Learned estimates of DFT results for known or invented materials:

[ML-DFT (r2SCAN)] Ca₂Ni₃IrP₄ (space group P4̄m2, tetragonal): rigidity modulus = 63 GPa
[ML-RPBE] BiGaSb₂ (space group I4̄2d, tetragonal), (112) surface plane: OOH adsorption energy (RPBE) = 3.58 eV
[ML-DFT (r2SCAN)] In₆Co₃Cu₆O₈ (space group P1, triclinic): rigidity modulus = 31.9 GPa
[ML-r²SCAN+rVV10 with HSE06 band edges] CdCl₂(0001) (R3̄m)/Tl₂O(0001) (R3̄m): valence-band edge of the film above that of the substrate = -3.73 eV